Machine-learning estimates, not calculations

hexagonal YB2(11-20)/rhombohedral Ni3S2(01-12); ML-predicted r²SCAN+rVV10; ideal work of separation (W_sep) 4 J m-2
Nb(110) on BaWO4(001) (scheelite structure); ML-predicted r²SCAN+rVV10 (remark: this method failed a lab check: a work of adhesion's change between two substrates); separation work 1.5 J m-2